crystal; symmetry; system; theory; remark; (+/0) charge transition level above the VBM [eV]
tetragonal AsGa2P; No. 122; antisite phosphorus on the gallium sublattice (P_Ga); ML-DD-RSH-CAM; further charges may be stable; 1.13